{"compound": "Hf2Ta2Ir", "space_group": "I4/mmm", "method": "ML-DFT-r2SCAN", "formation energy per atom [eV/atom]": -0.41}
{"compound": "CuYO3", "space_group": "P63/mmc", "method": "ML-DFT-HSE06", "formation energy per atom [eV/atom]": -2.03}
{"compound": "CsDyS2", "space_group": "R-3m", "method": "ML-rev-vdW-DF2", "formation energy per atom [eV/atom]": -2.00}
{"compound": "Al4RhCoFe2", "space_group": "R-3m", "method": "ML-DFT-r2SCAN", "formation energy per atom [eV/atom]": -0.51}
{"compound": "Ca3Tl4F10", "space_group": "I4/mmm", "method": "ML-HSE06+D3", "formation energy per atom [eV/atom]": -3.01}
{"compound": "LaW4B4", "space_group": "P42/n", "method": "ML-DFT-r2SCAN", "formation energy per atom [eV/atom]": -0.30}
{"compound": "Pt6Co8Sr2NaSi2", "space_group": "P4/mmm", "method": "ML-DFT-r2SCAN", "formation energy per atom [eV/atom]": -0.35}
{"compound": "Zn4As2S6O25", "space_group": "P-3", "method": "ML-DFT-r2SCAN", "formation energy per atom [eV/atom]": -1.43}
{"compound": "CuCaGeO4", "space_group": "Pnma", "method": "ML-r²SCAN+U", "formation energy per atom [eV/atom]": -2.08}
{"compound": "MgCr4Ge3", "space_group": "Pmm2", "method": "ML-DFT-r2SCAN", "formation energy per atom [eV/atom]": -0.01}
{"compound": "Sr4Si5Ta6Te", "space_group": "F-43m", "method": "ML-r²SCAN+rVV10", "formation energy per atom [eV/atom]": -0.39}
{"compound": "Zn7SrSb8F48", "space_group": "Fm-3m", "method": "ML-DFT-r2SCAN", "formation energy per atom [eV/atom]": -2.56}
{"compound": "GaNa4Se3", "space_group": "C2/m", "method": "ML-r²SCAN+rVV10", "formation energy per atom [eV/atom]": -1.12}
{"compound": "CsSiZrCl6", "space_group": "C2", "method": "ML-r²SCAN+U", "formation energy per atom [eV/atom]": -1.79}
{"compound": "TiZrCSb", "space_group": "P-6m2", "method": "ML-DFT-r2SCAN", "formation energy per atom [eV/atom]": -0.82}
{"compound": "Ni21Sb2P6", "space_group": "Fm-3m", "method": "ML-DFT-r2SCAN", "formation energy per atom [eV/atom]": -0.38}
{"compound": "Sr2MgV7Ga3", "space_group": "C2/m", "method": "ML-DFT-r2SCAN", "formation energy per atom [eV/atom]": -0.10}
{"compound": "HgZn2TeSeI2", "space_group": "P-4m2", "method": "ML-r²SCAN+rVV10", "formation energy per atom [eV/atom]": -0.51}
{"compound": "Sc3Ga3Si", "space_group": "R3m", "method": "ML-DFT-r2SCAN", "formation energy per atom [eV/atom]": -0.68}
{"compound": "GaIr5Mo2", "space_group": "Amm2", "method": "ML-DFT-r2SCAN", "formation energy per atom [eV/atom]": -0.32}
{"compound": "Cs2AlTi8", "space_group": "C2/m", "method": "ML-DFT-r2SCAN", "formation energy per atom [eV/atom]": 0.15}
{"compound": "ordered BaCdSn0.5Ge0.5", "space_group": "P-6m2", "method": "ML-DFT-r2SCAN", "formation energy per atom [eV/atom]": -0.61}
{"compound": "CdTiAl2O6", "space_group": "R-3", "method": "ML-DFT-r2SCAN", "formation energy per atom [eV/atom]": -2.88}
{"compound": "AlCd2GaAg2Te6", "space_group": "C2/c", "method": "ML-r²SCAN+rVV10", "formation energy per atom [eV/atom]": -0.37}
{"compound": "Zn4Ag7PtAu8", "space_group": "C2/c", "method": "ML-DFT-r2SCAN", "formation energy per atom [eV/atom]": -0.14}
{"compound": "In3IrSr2", "space_group": "P63/mmc", "method": "ML-DFT-r2SCAN", "formation energy per atom [eV/atom]": -0.50}
{"compound": "Ga6CoFe5", "space_group": "P2/m", "method": "ML-DFT-r2SCAN", "formation energy per atom [eV/atom]": -0.08}
{"compound": "RbNb3O6(SeO3)2", "space_group": "R32", "method": "ML-r²SCANh", "formation energy per atom [eV/atom]": -2.17}
{"compound": "NiCoB2", "space_group": "Pnma", "method": "ML-DFT-r2SCAN", "formation energy per atom [eV/atom]": -0.22}
{"compound": "Nb3Ge5", "space_group": "P-4n2", "method": "ML-DFT-r2SCAN", "formation energy per atom [eV/atom]": -0.31}
{"compound": "V4BaCsF15", "space_group": "P3m1", "method": "ML-r²SCAN+U", "formation energy per atom [eV/atom]": -3.34}
{"compound": "LaCs3Sb2", "space_group": "Ibam", "method": "ML-r²SCAN+rVV10", "formation energy per atom [eV/atom]": -0.85}